ML-HSE predicts that La3Y2Ga3O12 [No. 100] has an electronic dielectric constant of 3.78.

ML-HSE gives Pb2ZrTiO6 (lead zirconate titanate 50/50) [No. 8] an electronic dielectric constant of 5.51.

ML-HSE gives Ba2La2O5 [No. 123] an electronic dielectric constant of 3.79.

ML-r²SCAN predicts that LiLuHCO6 [No. 15] has an electronic dielectric constant of 2.90.